Machine-learning estimates, not calculations

Cl at a site normally held by O as a nearest neighbour of one B atom in place of a host Ga atom in monoclinic Ga2O3 was studied in ML-predicted HSE06, where its E_B (neutral) equals 0.84 eV. Within ML-predicted HSE06, the 1NN complex of Ag on the C sublattice with P at a site normally held by Si in 4H-SiC (remark: shallow levels aren't counted) is found to have a thermodynamic 0/-1 level above the valence band of 1.71 eV. The C_B-Cl_i pair in BN (F-43m) was studied in surrogate HSE06, where its energy gain upon C_B(+1) + Cl_i(+1) → C_B–Cl_i(+2) equals -0.21 eV. Within ML-HSE06, a Cd_Si substitution beside C on the Si site in α-quartz SiO2 is found to have a reaction energy gain for C_Si(0) + Cd_Si(-2) → C_Si–Cd_Si(-2) of 0.89 eV. Within estimated HSE06, Te occupying one O site next to the Hf-on-Al substitution in theta-Al2O3 (remark: shallow levels aren't counted) is found to have a CBM-referenced depth of ε(+2/+1) of 5.27 eV. Within ML-HSE06, an extra, interstitial nitrogen atom beside a germanium atom occupying an yttrium site in cubic Y2O3 (Ia-3) is found to have a binding energy (positive if they attract) (Ge_Y(-1) + N_i(-3) → Ge_Y–N_i(-4)) of 0.12 eV. Interstitial W atoms with charge +2 in SrTiO3 (tetragonal) was studied in ML-predicted r2SCAN, where its diffusion barrier equals 1.86 eV. Si on the C site beside Cl at a C site in cubic diamond (C) was studied in surrogate HSE06, where its binding energy (attraction positive) for Cl_C(-1) + Si_C(0) → Cl_C–Si_C(-1) equals 0.76 eV. Within surrogate HSE06, a N_O substitution next to Se at an O site in polar orthorhombic HfO2 is found to have a complex binding energy with E_F at the conduction band's bottom of 0 eV. Within estimated HSE06, Nb(i)^+3 in monoclinic ZrO2 is found to have a migration energy of 2.35 eV. The nearest-neighbour pair of Mn at an interstitial site and substitutional B on the Cd site in zinc-blende CdTe was studied in surrogate HSE06, where its association energy for B_Cd(+1) + Mn_i(+1) → B_Cd–Mn_i(+2) equals -0.07 eV. Within ML-estimated r2SCAN, diffusing Si interstitials, q = +1 in GaAs (zinc-blende) is found to have a migration energy of 0.85 eV. Within ML-predicted HSE06, Li on the Ga site next to Na in place of one Ga atom in wurtzite GaN is found to have a binding energy evaluated at mid-gap of -0.62 eV. Within ML-estimated HSE06, the 1NN complex of Lu at a site normally held by W with the Ta_W substitutional defect in 2H-WSe2 (P63/mmc) is found to have a reaction energy gain for Lu_W(-1) + Ta_W(-1) → Lu_W–Ta_W(-2) of -0.46 eV. Within ML-predicted HSE06, Mo_int carrying total charge +1 in ZnO (wurtzite) is found to have a long-range migration barrier of 1 eV. Within ML-HSE06, diffusing Bi interstitials with charge +3 in Si3N4 (β-phase) is found to have an activation energy for migration of 0.4 eV. Within ML-HSE06, I(As) diffusing via V(As), q = -1 in AlAs (F-43m) (zinc-blende) is found to have a hopping barrier for long-range diffusion of 3.09 eV. Within ML-HSE06, a Mg_Si substitution next to a nickel atom at an interstitial site in silicon is found to have a binding energy (positive if they attract) (Mg_Si(-1) + Ni_i(0) → Mg_Si–Ni_i(-1)) of 0.87 eV. Within ML-estimated HSE06, a complex of sulfur in place of one oxygen atom and an extra, interstitial oxygen atom in α-quartz GeO2 (P3121) (remark: shallow levels aren't counted) is found to have a depth of the 0/-2 level below the CBM of 1.15 eV. Within surrogate HSE06, Mg on Ce's site next to interstitial Cl in fluorite CeO2 (remark: shallow levels aren't counted) is found to have a -2/-3 level relative to the VBM of 3.13 eV. Within estimated HSE06, S on the O site next to Ti at an In site in bixbyite In2O3 (Ia-3) (remark: shallow levels aren't counted) is found to have a thermodynamic charge transition level (+7/+5) from the valence band of 0.53 eV. Within surrogate HSE06, the Fe_i defect adjacent to N occupying one O site in rhombohedral LaAlO3 (R-3c) is found to have an energy lowering upon pairing, N_O(0) + Fe_i(+3) → N_O–Fe_i(+3) of 0.96 eV. Within estimated HSE06, a Mo atom occupying a Ga site next to Zn on the Ga site in zinc-blende GaP (F-43m) (remark: shallow levels aren't counted) is found to have a -1/-2 ionization level above the VBM of 2.13 eV. Interstitial Mn beside Sr substituting for Ti in anatase (TiO2) was studied in surrogate HSE06, where its binding energy with pair and constituents neutral equals 3.98 eV.